Approximate values from a learned model for materials that may not exist.

[ML-r2SCAN] InAlP₂(001) covered by WB₂: interface energy = 1.63 J/m²
[ML-r2SCAN+rVV10] amorphous Sn₁₈.₉Zr₉.₆La₃.₁In₂.₇O₆₅.₇ (remark: a learned potential made the glass): density = 6.23 g/cm³
[ML-r2SCAN] Ti₂Ir₉Zn (space group P4/mmm, #123): formation energy = -0.50 eV per atom
[ML-r2SCAN] LuCdAsTe (space group P3m1, #156), temperature: 300: mean lattice thermal conductivity with one isotope of each element at 300 K by the Boltzmann equation in r2SCAN = 2.65 W/(m K)
[ML-r2SCAN+rVV10] VN(100)/1L-TiS₃: unrelaxed work of separation = 0.79 J/m²
[ML-r2SCAN] Sc3Ag2B4 (space group C2/m): formation energy = -0.57 eV per atom
[ML-r2SCAN+rVV10] Y₂In₅Sb₃Te₁₅ (space group P1̄, #2), (011̄) facet, from the bulk band edges: ionization potential = 5.32 eV
[ML-r2SCAN+D4] La₂ScC₂ (space group P3̄m1, #164), (0001) facet: surface energy = 0.45 J/m²
[ML-r2SCAN+U and HSE06] Ba₂HgGe₂O₇ (space group P4̄2₁m, #113): static dielectric constant = 10.4
[ML-r2SCAN+U] MnZn3Co6P5O23 (space group Imm2): hole mass = 12.2 m_e
[ML-r2SCAN] lead orthosilicate (space group C2/c, #15) (remark: without LO-TO splitting): highest zone-center phonon frequency = 928 cm⁻¹
[ML-r2SCAN+rVV10] ZnInAlSe₄ (space group I4̄, #82), (210) facet: surface energy = 0.69 J/m²
[ML-r2SCAN+rVV10] BaPd3Sn (space group I4mm): formation energy = -0.60 eV per atom
[ML-r2SCAN] crystalline Ru₃W deposited on a-ZrO₂ (remark: a learned potential made the glass; this method failed a lab check): effective work function = 4.28 eV
[ML-r2SCAN] Ca₂Mg₃F₁₀ (space group C2/m, #12): mean electron effective mass = 0.57 electron masses
[ML-r2SCAN] amorphous zirconium-hydrogen (43 at.% Zr and 57 at.% H, ρ = 1.983 g/cm³) (remark: a learned potential made the glass): static dielectric constant = 16.0